formula, space group, case, method, remark, result
Sr₁₄Ca₇TeS₂₈, Immm, -, ML-r2SCAN+rVV10, -, formation energy -2.02 eV per atom
Cs₂(O₂)F₆, P1, -, ML-r²SCAN, -, electronic permittivity 2.60
Ti10Mg6N, P-31m, -, ML-r²SCAN, without LO-TO splitting, highest zone-center phonon frequency 488 cm⁻¹
SrCuPuS₃, P3̄, -, ML-r²SCAN, without LO-TO splitting, highest zone-center phonon frequency 293 cm⁻¹
double-layer ZrTaS₄, -, -, ML-r2SCAN+rVV10, this method failed a lab check, work of separation 0.320 J/m²
LaZn₅/GaN (0001) Schottky junction, -, -, ML-r2SCAN with HSE06 band edges, this method failed a lab check, electron barrier 0.79 eV
amorphous Si₀.₅₆Y₀.₄₄O₁.₁₂₄N₀.₄₃₇, -, -, ML-r2SCAN+rVV10, a learned potential made the glass, density 3.93 g/cm³
SrMn(TeO₃)₂, P2₁/c, -, ML-r2SCAN+U, -, shear modulus 21.2 GPa
CuAu(101) on BaO-ended BaTiO3(001) (cubic perovskite structure), -, -, ML-r2SCAN+rVV10, this method failed a lab check, work of separation 0.64 J/m²
BaPtTe₂, Cmcm, (010) slab, ML-r²SCAN, -, surface energy 0.31 J/m²
amorphous 62.4SiO₂-16.6Al₂O₃-10.8Sc₂O₃-10.2TiO₂ (mol%), -, -, an ML model of a learned potential, -, density 2.62 g/cm³
amorphous In₇Se₄₀Te₅₃, -, -, ML-r2SCAN with HSE06's shift, a learned potential made the glass; this method failed a lab check, estimated Tauc gap 0.66 eV